A fitted model's guesses

ML-r²SCAN+rVV10 run on Rb₃Ba₃SrTl₉Br₁₅Cl₅ (R3̄m) finished: in-plane electron effective mass m*ab = 0.7 m₀
ML-r2SCAN meta-GGA run on Ho9Gd5Ni4 (Pmmn) finished: average interband ε₂ between 800 and 2500 nm = 37
ML-r²SCAN+rVV10 run on a-Ge₀.₅₄Ti₀.₂₃B₀.₁₂Ba₀.₁₁O₀.₇₆₇N₀.₇₀₈ (remark: a learned potential made the glass) finished: mean cation coordination number = 4.7
ML-HSE06 hybrid DFT run on CaLaTcN₄ (P2₁/m) finished: bandgap calculated with spin–orbit coupling (SOC) = 2.7 eV
ML-r²SCAN+U run on La2BiNiO6 (P21/c) finished: transport spin polarization = 25 %
ML-r2SCAN meta-GGA run on Ir₆Ga₂P (P6̄2m) finished: elastic constant C44 = 98 GPa
ML-r²SCAN+rVV10 shifted to the HSE06 gap run on C16H12Br2N4O (Fdd2) finished: optical birefringence at 589 nm = 0.3
ML-r2SCAN meta-GGA run on Rb₂RaOsO₄ (Cmc2₁) finished: vibrational contribution to the free energy at 298 K = -16 meV/atom